Crystal	Symmetry	Case	Functional	Remark	Result
In0.3125Ga0.6875As/Al0.0625Ga0.9375As on Zn0.125Cd0.875Se(001)	-	-	ML-HSE06 + spin-orbit coupling	this method failed a lab check	hole barrier from the first layer into the second layer -0.05 eV
orthorhombic Rh5Al3	Cmmm	(221) facet	ML-r²SCAN	-	surface energy σ 2.08 J/m^2
monoclinic Y4TiO4S4	C2/m	(010) facet, from the bulk band edges	ML-r²SCAN	-	ionization potential (IP) 5.77 eV
monoclinic Ag2BeSiSe2S2	C2	-	ML-r²SCAN	-	low-frequency dielectric constant 9.0